Surrogate-model predictions

According to ML-r2SCAN+rVV10, TaN(10-11) (P-62m) on top of rhombohedral NaNO3(10-11) (remark: this method failed a lab check: work of separation) has a work of separation (WoS) of 1.09 J/m².

At the ML-r2SCAN+rVV10 level, cubic YNi2(100) on top of hexagonal WN(10-12) shows a work of separation (WoS) of 3.91 J/m².

According to ML-r2SCAN+rVV10, tetragonal LaCuOSe(102) on top of tetragonal PbTiO3(100) has a work of separation (WoS) of 1.44 J/m².

According to ML-r2SCAN+rVV10, orthorhombic SrSn(010) on top of tetragonal Pr2O2Te(101) (remark: this method failed a lab check: work of separation) has a work of separation (WoS) of 0.72 J/m².

At the ML-r2SCAN+rVV10 level, P63/mmc Ti(0001) on Cmc21 MoP2(021) shows a work of separation (WoS) of 4.25 J/m².

According to ML-r2SCAN+rVV10, rhombohedral MgCN2(01-12) on top of rhombohedral NaHF2(01-12) has a work of separation (WoS) of 0.92 J/m².

At the ML-r2SCAN+rVV10 level, cubic LaMg(110) on top of tetragonal AgAlTe2(101) (remark: this method failed a lab check: work of separation) shows a work of separation (WoS) of 1.41 J/m².

According to ML-r2SCAN+rVV10, orthorhombic NiB(111) on top of cubic Au(111) has a work of separation (WoS) of 2.44 J/m².

According to ML-r2SCAN+rVV10, orthorhombic Ta5B6(010) on top of monoclinic LaNbO4(110) (remark: this method failed a lab check: work of separation) has a work of separation (WoS) of 1.25 J/m².

At the ML-r2SCAN+rVV10 level, tetragonal Sn(100) on top of orthorhombic ScGe(111) shows a work of separation (WoS) of 1.28 J/m².

At the ML-r2SCAN+rVV10 level, Sb(0001) on MoSi2(110) (molybdenum disilicide structure) (remark: this method has passed no lab check, and failed one on pairs that react) shows an interfacial cleavage energy of 1.29 J/m².

At the ML-r2SCAN+rVV10 level, tetragonal Y2BiO2(101) on top of cubic Co2FeAl(111) shows a work of separation (WoS) of 2.25 J/m².

According to ML-r2SCAN+rVV10, Cmcm ScSi(010) on Fd-3m LaRu2(100) has a work of separation (WoS) of 2.85 J/m².

According to ML-r2SCAN+rVV10, cubic NbIr3(111) on top of hexagonal NbB2(0001) has a work of separation (WoS) of 5.86 J/m².

According to ML-r2SCAN+rVV10, cubic LiTl(100) on top of hexagonal C(0001) has a work of separation (WoS) of 0.75 J/m².

According to ML-r2SCAN+rVV10, rhombohedral Ni3Se2(10-11) on top of cubic Pt(100) has a work of separation (WoS) of 2.49 J/m².